Approximate values from a learned model for real and hypothetical materials (not first-principles results)

## TaCoP(201) (Pnma)
ML-DFT (r2SCAN) results
surface energy: 2.27 J/m2

## AgMg(110) on Ta-ended Ta2N(10−11) (ε-Fe2N structure)
ML-r2SCAN+rVV10 results
remark: this method failed a lab check
work of separation: 3.02 J/m²

## Li3AlCrO5 (Pna2_1)
ML-r2SCAN+U and HSE06 results
static dielectric constant: 6.7

## Ni3Ge(110) (Pm-3m)/LuIr2(111) (Fd-3m) interface
ML-r2SCAN+rVV10 results
remark: this method failed a lab check
work of separation: 5.03 J/m²

## AlAs1−xSbx (x = 0.25)/Zn0.125Mg0.875S0.875Se0.125 interface (substrate: GaAs(001))
ML-HSE06 + SOC results
remark: this method failed a lab check
electron barrier from the first layer into the second: 0.19 eV

## interface between a-SrCaO2 and 4H-SiC
ML-r2SCAN with hybrid band edges results
remark: a learned potential made the glass; this method failed a lab check
electron barrier: -0.66 eV

## Rb2KAg3P2 (R-3m)
ML-r2SCAN and r2SCAN+rVV10 results
electronic permittivity: 6.72

## Al2PI2Cl (I-42d)
ML-DD-RSH-CAM with spin-orbit coupling results
estimated band gap: 4.00 eV

## β-CuSCN (P6_3mc), Se(S) center
an ML model of the study of a defect (r2SCAN, against HSE06's band edges) results
remark: further charges may be stable
defect's formation energy in mid-gap, under the growth that favours it: 0.17 eV

## YUO4F(001) (C2/m)
ML-DFT (r2SCAN) results
surface energy: 0.59 J/m2

## BeMgGa2As2Se2 (P2221), (201) surface
ML-DFT (r2SCAN) results
surface energy: 0.62 J/m2

## Sr0.5Ca0.5Zr0.5Ti0.5O3/KTaO3 on Ba0.5Pb0.5TiO3(001)
an ML model of a dielectric-dependent hybrid + SOC results
remark: this method failed a lab check
electron barrier from the first layer into the second: -0.83 eV

## CsIr4Al3Sn (P4/nmm), (110) surface
ML-r2SCAN+rVV10 results
surface energy: 1.10 J/m2

## SrMg2N2(01-11) (P-3m1)
ML-DFT (r2SCAN) results
ionization potential: 2.94 eV

## SnS2 (P-3m1), Te(S) center
ML-r2SCAN+rVV10 with HSE06 band edges results
remark: further charges may be stable
transition level above valence band (+1/0): 0.66 eV

## largely disordered MgW on amorphous ZrO2
ML-DFT (r2SCAN) results
remark: a learned potential made the glass
unrelaxed work of separation: 3.22 J/m²